Crystal & Space group & Case & Method & Remark & Result \\
\hline
InRh3Te5 & P2/m & In and Te on each other's sites, charge: 0 & ML-r²SCAN & - & energy required to interchange two atoms on nearby lattice sites 1.46 eV \\
CrCaPN & P4/nmm & - & ML-r²SCAN & - & ΔE_f -0.97 eV atom⁻¹ \\
LaPt/a-HfO2 & - & - & ML-r²SCAN & a learned potential made the glass; this method failed a lab check & effective workfunction Φ_eff 3.39 eV \\
amorphous Zr0.8Si0.2O2 on AlGaAs2 & - & - & ML-r2SCAN with hybrid band edges & a learned potential made the glass; this method failed a lab check & conduction-band offset ΔE_c (Zr0.8Si0.2O2 minus AlGaAs2) 1.04 eV \\
Ni14SnSb (nickel tin antimonide) & Cmcm & - & ML-r2SCAN+rVV10 & - & ω_p 3.57 eV \\
AgMg2AlS4 (silver magnesium aluminum sulfide) & Pmn2_1 & - & ML-r2SCAN+rVV10 & - & average LTC at 300 K excluding isotope scattering, from r2SCAN Boltzmann transport calculations 2.72 W/(m K) \\
C12H18Fe3N4O18 & P-1 & - & ML-HSE & - & optical permittivity ε_opt 2.90 \\
Cd2TiON2 & P31m & - & ML-r²SCAN & without LO-TO splitting & ω_max(Γ) 749 cm^-1 \\